Q: What does ML-r2SCAN meta-GGA give for tetragonal BaLa₂Mg₄Al₃Pd (No. 119)?
A: The lateral contraction ratio ν is 0.272.

Q: What does ML-r2SCAN meta-GGA give for orthorhombic HfGaPt₂ (No. 38)?
A: The lateral contraction ratio ν is 0.336.

Q: What does ML-r2SCAN meta-GGA give for rhombohedral Sr₄MgPd₂ (No. 166)?
A: The lateral contraction ratio ν is 0.317.

Task: estimate the ML-r²SCAN+rVV10 result for hexagonal NaYTe₂ (No. 194).
Answer: lateral contraction ratio ν 0.242

Q: What does ML-r2SCAN meta-GGA give for tetragonal ScPt₅Ge (No. 123)?
A: The lateral contraction ratio ν is 0.321.

Q: What does ML-r2SCAN meta-GGA give for triclinic Pu₃Mn₃TeS₃O₅ (No. 1)?
A: The lateral contraction ratio ν is 0.323.

Q: What does ML-r2SCAN meta-GGA give for orthorhombic Sc₂Ag₂Ga (No. 71)?
A: The lateral contraction ratio ν is 0.353.

Q: What does ML-r2SCAN meta-GGA give for rhombohedral Tl₂MnV₂O₈ (No. 166)?
A: The lateral contraction ratio ν is 0.321.

Q: What does ML-r²SCAN+rVV10 give for monoclinic Ca₆Ge₂PSe₃ (No. 12)?
A: The lateral contraction ratio ν is 0.244.

Q: What does ML-r2SCAN meta-GGA give for ScRu2Ge2 (I4/mmm)?
A: The lateral contraction ratio ν is 0.344.

Task: estimate the ML-r²SCAN+rVV10 result for monoclinic Sc₆SiBi₂Te₃ (No. 12).
Answer: lateral contraction ratio ν 0.244

Task: estimate the ML-r²SCAN+U result for rhombohedral Sc₃B₇O₁₃Am (No. 161).
Answer: lateral contraction ratio ν 0.277